- C16H16N4O (P-1, triclinic): ML-r²SCAN+rVV10 conduction-band effective mass 7 m₀
- Cd2Ta2O7 (P-42_1c, tetragonal): ML-DFT (r2SCAN) conduction-band effective mass 0.4 m₀
- RhBr3 (C2/m): ML-r²SCAN+rVV10 conduction-band effective mass 1.7 m₀
- LiZrSe2F (I2_12_12_1, orthorhombic): ML-r²SCAN+rVV10 conduction-band effective mass 0.6 m₀
- RbSrVO4 (Pnma): ML-r²SCAN+rVV10 conduction-band effective mass 5 m₀
- K6Rb4TaCuP4 (Cmc21): ML-r²SCAN+rVV10 conduction-band effective mass 0.7 m₀
- RaEuI4 (P2/m): ML-r²SCAN+rVV10 conduction-band effective mass 0.6 m₀
- K3GdSc2Te6 (C2/m, monoclinic): ML-r²SCAN+rVV10 conduction-band effective mass 0.8 m₀
- CrInGa2CuRhF12 (C2/c, monoclinic): ML-r²SCAN+U conduction-band effective mass 5 m₀
- NiTi3Sb2(PO4)6 (P-1, triclinic): ML-r²SCAN+U conduction-band effective mass 25 m₀
- BeGa2SnO6 (R3, rhombohedral): ML-DFT (r2SCAN) conduction-band effective mass 0.3 m₀
- Y3CBr5 (P-1): ML-r²SCAN+rVV10 conduction-band effective mass 1.5 m₀
- RbBeScSe3 (Cmcm, orthorhombic): ML-r²SCAN+rVV10 conduction-band effective mass 0.8 m₀
- C8H4O4Zn (P2_1/c, monoclinic): ML-r²SCAN+rVV10 conduction-band effective mass 7 m₀
- Tl2Ga3Cl2Br6 (P2_1/c, monoclinic): ML-r²SCAN+U conduction-band effective mass 1.6 m₀
- Cs2Pb(SeO3)2 (C222_1, orthorhombic): ML-DFT (r2SCAN) conduction-band effective mass 1.2 m₀
- Li2Cd3SiTe3S3 (P1, triclinic): ML-DFT (r2SCAN) conduction-band effective mass 0.27 m₀
- Ca3Mg3TeF16 (R-3, rhombohedral): ML-DFT (r2SCAN) conduction-band effective mass 6 m₀
- GeSi2Se6 (Cmce): ML-r²SCAN+rVV10 conduction-band effective mass 0.7 m₀
- LiCaPaO4 (Fm-3m, cubic): ML-DFT (r2SCAN) conduction-band effective mass 12 m₀
- Ba2HfZrS6 (Fm-3m): ML-r²SCAN+rVV10 conduction-band effective mass 0.27 m₀
- BaYScTe4 (P1, triclinic): ML-DFT (r2SCAN) conduction-band effective mass 0.6 m₀
- ZrMnO4 (P2/c): ML-DFT (r2SCAN) conduction-band effective mass 2.5 m₀
- Eu3SiH3I7 (P-3m1, trigonal): ML-DFT (r2SCAN) conduction-band effective mass 0.7 m₀
- C11H10N4O3 (P-1, triclinic): ML-r²SCAN+rVV10 conduction-band effective mass 7 m₀
- ZnVO(PO4) (C2/c, monoclinic): ML-r²SCAN+U conduction-band effective mass 2.7 m₀
- Tl2Hg3F8 (R-3): ML-r²SCAN+U conduction-band effective mass 1.0 m₀
- KTlMg2F6 (P4/mmm, tetragonal): ML-DFT (r2SCAN) conduction-band effective mass 0.7 m₀
- Rb4GeBr2Cl4 (I4_1/acd, tetragonal): ML-r²SCAN+rVV10 conduction-band effective mass 0.9 m₀
- CaMgB2O5 (P2_1/c, monoclinic): ML-DFT (r2SCAN) conduction-band effective mass 0.5 m₀
- Li5SbO5 (C2/m, monoclinic): ML-DFT (r2SCAN) conduction-band effective mass 0.6 m₀
- BaMnCd2Pb2Cl12 (P2_1/c, monoclinic): ML-r²SCAN+rVV10 conduction-band effective mass 1.0 m₀